Surrogate-model predictions

Crystal	Theory	Remark	Work of separation [J/m²]
cubic YSb(100)/NaCl-type TbN(100) interface	ML-r²SCAN+rVV10	this method failed a lab check: work of separation	0.92
film of Zn(0001) on KTaO3(110)	ML-r²SCAN+rVV10	this method failed a lab check: a work of adhesion's change between two substrates	0.61
orthorhombic HfSi2(010)/defect chalcopyrite ZnAl2Se4(100) interface	ML-r²SCAN+rVV10	this method failed a lab check: work of separation	0.93
P-6m2 TaN(11-20) on Pbam Ti9Se2(010)	ML-r²SCAN+rVV10	-	3.11
Pnma HfSi(001) on P6/mmm CoSn(20-21)	ML-r²SCAN+rVV10	-	2.69
hexagonal Sc5Si3(10-10)/tetragonal Mo5Ge3(110) interface	ML-r²SCAN+rVV10	-	3.26
cubic ScPt3(100)/α-Ga(001) interface	ML-r²SCAN+rVV10	-	3.74
hexagonal La(0001)/trigonal HfS2(0001) interface	ML-r²SCAN+rVV10	this method failed a lab check: work of separation	2.05